Estimates, from a fitted model

# ML-estimated atomic volume Ω [Å³/atom]; ML-estimated thermal conductivity k [W/(m K)]
Ca4Ir3Al3CO15 (P63) = 11.8, 2.66
La₃Si₂Cl₅O₆ = 18.0, 2.53
Eu₃BMoO₉ = 12.5, 2.95
YAsTe (Pnma) = 25, 1.96
CaCuSF = 15.5, 1.99
GdZnTe₂BrO₆ = 17.0, 1.16
Cs3K3Fe2F12 = 18.5, 1.31
CdH₂₉C₁₂Br₆N₂O₂ = 11.6, 1.21
CaPTaO₆ = 12.8, 3.18
Na₃HoCo₃Ge₂O₁₀ = 12.7, 2.23
Ca₇Co₂Sn₂Ge₂O₁₇ = 12.7, 2.06
TeH9C3Se2Br5 = 17.9, 1.28
NaTbZnP2O11 = 13.9, 1.62
TaV6H7C4N2 = 7.9, 19.1
KCdTeO₃F = 17.1, 0.98
NaH₀.₄₉F₀.₅₁ = 13.8, 4.95
BeFe2O4 = 9.6, 9.9
LiMnV₀.₁Ge₁.₉O₆ = 11.1, 3.36
GaHgBH₃C₅Cl₈ = 20, 1.11
Ce2Ge2Al9Co = 18.5, 12.3
NaYTaPO7 = 12.9, 1.65
Cs₂Ga₆Si₃S₁₄ = 24, 1.23
RbSbTe₂O₇ (P2₁/c) = 16.6, 1.46
Ti₃P = 15.3, 5.01
Fe₃Al₅O₁₂ = 9.7, 9.1
LiNb₀.₆₆Ta₀.₃₄S₃ = 18.8, 1.23
PdClF10 = 14.2, 1.22
BaW₆Se₈ = 22, 1.46
InRe₃As₁₄I₂O₁₄ = 21, 1.63
Eu₂P₃H₃O₁₀ = 12.8, 2.39
Mn3FeC15Cl9F15 = 17.6, 2.08
PrCa5IGe11 = 23, 6.6